Values estimated by a neural network for materials that may not exist (not first-principles results):

| Compound | Space group | System | Functional | Ionization potential [eV] |
|---|---|---|---|---|
| Ca2SeS | P4/mmm | (100) surface, from the bulk band edges | ML-hybrid DFT (HSE06) | 5.35 |
| triclinic Na2C2O4 (01-1) surface | P-1, #2 | from the bulk band edges | ML-DFT (r2SCAN) | 6.07 |
| tetragonal SbVO4 (101) surface | I4_1/amd, #141 | from the bulk band edges | ML-hybrid DFT (HSE06) | 6.38 |
| orthorhombic Fr4Rb2V3Ag3Se8O4 (011) surface | Fddd, #70 | from the bulk band edges | ML-r2SCAN+rVV10 | 4.29 |
| cubic lithium scandium iridium antimonide (LiScIrSb) | F-43m, #216 | (211) surface, from the bulk band edges | ML-hybrid DFT (HSE06) | 3.45 |
| orthorhombic Si2SbAs3 (010) surface | Pbam, #55 | from the bulk band edges | ML-hybrid DFT (HSE06) | 5.14 |
| monoclinic SrMgSiO4 (010) surface | P2_1/m, #11 | from the bulk band edges | ML-hybrid DFT (HSE06) | 7.73 |
| Ba2NiO3 | C2/c | (10-2) surface, from the bulk band edges | ML-r2SCAN+U | 3.38 |
| Li6Si3H18CN2 | P-1 | (011) surface, from the bulk band edges | ML-DFT (r2SCAN) | 5.09 |
| monoclinic titanium tin oxide (TiSnO4) | Cm, #8 | (010) surface, from the bulk band edges | ML-r2SCAN+U | 7.81 |
| trigonal cadmium indium sulfide (Cd2In2S5) | P-3m1, #164 | (0001) surface, from the bulk band edges | ML-hybrid DFT (HSE06) | 5.92 |
| tetragonal GaBAs2 (101) surface | I-42d, #122 | from the bulk band edges | ML-hybrid DFT (HSE06) | 4.87 |
| triclinic LiBS2 (-111) surface | P-1, #2 | from the bulk band edges | ML-r2SCAN+rVV10 | 6.24 |
| C4H18CaCl2O8 | Fdd2 | (010) surface, from the bulk band edges | ML-r2SCAN+rVV10 | 6.78 |
| orthorhombic strontium lanthanum tantalum oxide (Sr2LaTa3O11) | Immm, #71 | (001) surface, from the bulk band edges | ML-DFT (r2SCAN) | 6.85 |
| rhombohedral lithium ruthenium fluoride (LiRuF6) | R-3, #148 | (0001) surface, from the bulk band edges | ML-DFT (r2SCAN) | 9.63 |
| monoclinic Ba2TeSe5 (010) surface | Cm, #8 | from the bulk band edges | ML-hybrid DFT (HSE06) | 5.08 |
| cubic Ag2HfTeO6 (111) surface | Fm-3m, #225 | from the bulk band edges | ML-DFT (r2SCAN) | 6.05 |
| Ba2MgFe2B2P4O18 | P1 | (100) surface, from the bulk band edges | ML-DFT (r2SCAN) | 4.76 |
| Ni37Ir2O40 | P-1 | (001) surface, from the bulk band edges | ML-hybrid DFT (HSE06) | 4.79 |
| monoclinic LiUTiNbO8 (001) surface | P2_1/c, #14 | from the bulk band edges | ML-DFT (r2SCAN) | 7.88 |
| C6H6CdN10O2S | P-1 | (1-24) surface, from the bulk band edges | ML-r2SCAN+rVV10 | 6.31 |
| triclinic Zn2Cd3PI6Br3 (001) surface | P-1, #2 | from the bulk band edges | ML-r2SCAN+rVV10 | 6.15 |
| orthorhombic calcium manganese tin chloride (Ca2MnSnCl8) | C222_1, #20 | (011) surface, from the bulk band edges | ML-r2SCAN+U+rVV10 | 6.85 |
| BiBO3 | R-3c | (01-18) surface, from the bulk band edges | ML-r2SCAN+U | 5.96 |
| tetragonal lanthanum manganese fluoride (LaMnF6) | P4/nmm, #129 | (103) surface, from the bulk band edges | ML-r2SCAN+U | 7.30 |
| orthorhombic barium bismuth oxide (Ba5Bi2O2) | Pnma, #62 | (001) surface, from the bulk band edges | ML-DFT (r2SCAN) | 2.28 |
| MgWGeO6 | Pbcn | (310) surface, from the bulk band edges | ML-hybrid DFT (HSE06) | 9.07 |
| rhombohedral copper titanium oxide (CuTiO3) | R-3, #148 | (0001) surface, from the bulk band edges | ML-hybrid DFT (HSE06) | 6.84 |
| Ag2ZnGeSe4 | I-4 | (103) surface, from the bulk band edges | ML-hybrid DFT (HSE06) | 6.12 |
| HgGe2Te2Se | Cmc21 | (110) surface, from the bulk band edges | ML-hybrid DFT (HSE06) | 5.05 |
| orthorhombic sodium selenide (Na2Se5) | P2_12_12_1, #19 | (110) surface, from the bulk band edges | ML-hybrid DFT (HSE06) | 5.32 |